{"compound": "Ag2Al2Se3S", "space_group": "C2", "system": "P on Se's site", "method": "ML-r2SCAN, against HSE06's band edges", "ionisation energy of the defect's deepest level with respect to the closer band edge [eV]": 1.0}
{"compound": "Ag3In2Si", "space_group": "Pm", "method": "ML-r2SCAN", "700–1350 nm absorption cross section per volume of a sphere in water in the small-particle limit [μm²/μm³]": 2.7}
{"compound": "Ca5MgAg4", "space_group": "P4/mmm", "method": "ML-r2SCAN", "imaginary part of the relative permittivity at 633 nm": 7}
{"compound": "BiAlCrO6", "space_group": "P4_2nm", "method": "ML-r2SCAN shifted to the HSE06 gap", "optical constant n at 589 nm": 2.7}
{"compound": "Li4BaN3H3", "space_group": "Imm2", "method": "ML-r2SCAN + SOC", "Eg (r2SCAN+SOC) [eV]": 2.2}
{"compound": "Ba2HfTaTi4MnS14", "space_group": "R3m", "method": "ML-r2SCAN", "lightness (L*)": 60}
{"compound": "AgBiCr2O8", "space_group": "I-4", "method": "ML-r2SCAN", "estimated band gap with SOC [eV]": 1.3}
{"compound": "La7Y14Ge3Bi6", "space_group": "Pccm", "method": "ML-r2SCAN", "remark": "probably metallic, and in good metals electrons carry most of the heat", "lower limit of lattice thermal conductivity [W/(m·K)]": 0.47}
{"compound": "Na3Fe2SbO6", "space_group": "C2/m", "method": "ML-r2SCAN+U", "energy separation to the next conduction band of the same spin [eV]": 1.4}
{"compound": "BaB2Se4", "space_group": "Cc", "method": "ML-r2SCAN+rVV10 and r2SCAN", "maximum shear piezoelectric coefficient d [pC/N]": 37}
{"compound": "AlMnO3", "space_group": "Pnma", "method": "ML-r2SCAN+U", "maximum magnetic moment on an individual atom [Bohr magnetons]": 3.4}
{"compound": "Ti3Cr2Ru", "space_group": "P4/mmm", "method": "ML-r2SCAN", "unscreened Drude plasma frequency ħω_p [eV]": 4.4}
{"compound": "P-3m1 PdTe2(0001) on P63/mmc SrAgP(10-12), fit 2", "method": "ML-r2SCAN+rVV10 with HSE06 band edges", "remark": "this method failed a lab check", "hole Schottky barrier [eV]": -0.1}
{"compound": "film of β-MoTe2(001) on Nb2AlC(10-10)", "method": "ML-r2SCAN+rVV10", "contact potential difference [eV]": 0.6}
{"compound": "Sc5Zn4Ag", "space_group": "P4/mmm", "method": "ML-r2SCAN", "stiffness matrix element C33 [GPa]": 115}
{"compound": "PdV4Fe5", "space_group": "P4/mmm", "method": "ML-r2SCAN", "633 nm reflectance [%]": 53}
{"compound": "FTi4N6", "space_group": "Cmcm", "method": "ML-r2SCAN", "unscreened Drude plasma frequency ħω_p [eV]": 2.4}
{"compound": "PrTa3O9", "space_group": "Pnma", "method": "ML-r2SCAN", "zero-point vibrational energy (ZPVE) [meV atom⁻¹]": 68}
{"compound": "La14Zn8Co7Ni8", "space_group": "R3m", "method": "ML-r2SCAN", "bulk modulus B [GPa]": 65}
{"compound": "CsSrFe3O6", "space_group": "P21", "method": "ML-r2SCAN+U", "bulk modulus B [GPa]": 54}
{"compound": "TaMo7Pd21W", "space_group": "Pmmn", "method": "ML-r2SCAN", "compressional wave velocity [km s⁻¹]": 5.3}
{"compound": "Zr3In", "space_group": "I4/mmm", "method": "ML-r2SCAN", "imaginary dielectric function ε2 (interband only) at 0.75 eV": 53}
{"compound": "ordered Cs0.2K0.5Na0.3Al0.4In0.6Te2", "space_group": "P-1", "method": "ML-r2SCAN+rVV10", "net magnetization [μB per atom]": 0.00}
{"compound": "La2Ir4AuAs3", "space_group": "P-4m2", "method": "ML-r2SCAN", "imaginary dielectric function ε2 (interband only) at 1.5 eV": 23}